Calculated results with some random noise added

cubic SiC (carborundum) (No. 216), diffusion of silicon-site antimony via silicon vacancies, 3C, q = +1, unpaired electrons: 2; approximate r²SCAN; 3D migration barrier 6.03 eV
wurtzite gallium mononitride, B_Ga-Mn_Ga complex; approximate HSE06; (2+/+) defect level above the top of the valence band 0.21 eV
monoclinic hafnium dioxide (No. 14), Al_Hf-V_O complex; approximate HSE06; (-/2-) defect level above the top of the valence band 6.11 eV
monoclinic HfZrO4 (hafnium zirconate) (No. 7), Ga_Hf-Ti_Hf complex, ordered alloy phase; approximate HSE06; (2-/3-) defect level below the bottom of the conduction band 0.16 eV
monoclinic Ga2O3 (gallia) (No. 12), diffusion of oxygen-site carbon via oxygen vacancies, β-phase, q = 0; approximate r²SCAN; Em along [0 1 0] 2.3 eV
α-aluminium oxide (No. 167), V_Al-V_O complex; approximate HSE06 (remark: the host may rearrange around v_Al–v_O(-3); v_Al can rearrange into a lower defect); binding energy Eb (isolated defects minus complex) for (V_Al–V_O)′′′ formed from V_Al′′′ + V_O^{×} 0.12 eV
MgO (Fm-3m), N migration by the vacancy mechanism, rock-salt, on O's site, paired with a vacancy of O, charge -1; approximate HSE06; 3D migration barrier 5.18 eV
monoclinic zirconium oxide, Ca_Zr-Si_Zr complex; approximate HSE06 (remark: some electrons of Ca_Zr–Si_Zr(-3) may be the host's own; some electrons of Si_Zr(-2) may be the host's own); binding energy Eb (isolated defects minus complex) for Fermi level at the conduction band minimum 0.05 eV
diamond cubic elemental silicon, Ge_Si-P_Si complex; approximate HSE06; binding energy Eb (isolated defects minus complex) for Fermi level at the conduction band minimum 0.07 eV
α-quartz silicon(IV) oxide (No. 154), C_Si-Cu_i complex; approximate HSE06 (remark: C_Si–Cu_i can rearrange into a lower defect); binding energy Eb (isolated defects minus complex) for neutral pair from neutral constituents 2 eV
monoclinic InGaZnO4 (indium gallium zinc oxide) (No. 10), Ga_Zn-V_In complex, ordered alloy phase; approximate HSE06 (remark: Ga_Zn–v_In(+2) can rearrange into a lower defect; the host may rearrange around Ga_Zn–v_In(+2); a lower state of Ga_Zn–v_In(+2) may be missing; the host may rearrange around Ga_Zn–v_In(+1); Ga_Zn–v_In can rearrange into a lower defect); (2+/+) defect level above the top of the valence band 0.76 eV
hexagonal boron nitride, Be_B-Mg_B complex; approximate HSE06 (remark: Be_B–Mg_B(-2) has rearranged away from the named sites); binding energy Eb (isolated defects minus complex) for Fermi level at the conduction band minimum 0.2 eV
cubic yttrium(III) oxide, F_O-Ge_Y complex; approximate HSE06; binding energy Eb (isolated defects minus complex) for (F_O–Ge_Y)′ formed from F_O^{×} + Ge_Y′ 1.26 eV
beta-trisilicon tetranitride (No. 176), Al_Si-O_i complex; approximate HSE06; binding energy Eb (isolated defects minus complex) for (Al_Si–O_i)^{×} formed from Al_Si^{×} + O_i^{×} 0.51 eV
3C-gallium monophosphide, Cd_Ga-Si_Ga complex; approximate HSE06; binding energy Eb (isolated defects minus complex) for neutral pair from neutral constituents 2.79 eV
InP (F-43m), F migration by the interstitial mechanism, zinc-blende, charge -1; approximate r²SCAN; 3D migration barrier 1.02 eV
zinc-blende gallium monoarsenide (No. 216), Mg_Ga-V_Ga complex; approximate HSE06 (remark: Mg_Ga–v_Ga can rearrange into a lower defect; v_Ga can rearrange into a lower defect); binding energy Eb (isolated defects minus complex) for (Mg_Ga–V_Ga)′′′ formed from Mg_Ga′ + V_Ga′′ 0.11 eV
cubic diamond (carbon), Al_C-V_C complex; approximate HSE06; (-/2-) defect level above the top of the valence band 2.45 eV
bixbyite indium sesquioxide, Hf_In-V_O complex; approximate HSE06; binding energy Eb (isolated defects minus complex) for neutral pair from neutral constituents -0.67 eV
hexagonal germanium oxide, Si_Ge-Si_Ge complex; approximate HSE06; binding energy Eb (isolated defects minus complex) for (Si_Ge–Si_Ge)^{×} formed from Si_Ge^{×} + Si_Ge^{×} 0.21 eV
TiO2 (I41/amd), Ta migration by the interstitial mechanism, anatase, charge +5; approximate r²SCAN (remark: In r2SCAN a form with the displaced host atom further from the guest, or the host further rearranged, lies up to 0.3 eV below the lowest compact form); 3D migration barrier 2.07 eV
ZnTe (F-43m), O migration by the interstitial mechanism, zinc-blende, charge -2; approximate HSE06; 3D migration barrier 1.99 eV
2H-tungsten(IV) selenide (No. 194), Cl_Se-V_Se complex; approximate HSE06; binding energy Eb (isolated defects minus complex) for (Cl_Se–V_Se)^{×} formed from Cl_Se^{•} + V_Se′ 1.38 eV
2H-molybdenum(IV) sulfide, N_S-W_Mo complex; approximate HSE06; (0/-) defect level above the top of the valence band -0.29 eV